Compound & Space group & Functional & Result \\
\hline
K$_{4}$Rb$_{2}$U$_{3}$Ti$_{3}$N$_{12}$ & No. 2 & ML-r²SCAN & hole mass 3.22 m_e \\
Ca3GaSb3Rh2O12 & I-4m2 & ML-r²SCAN+rVV10, averaged at 300 K & mean hole mass 2.12 mₑ \\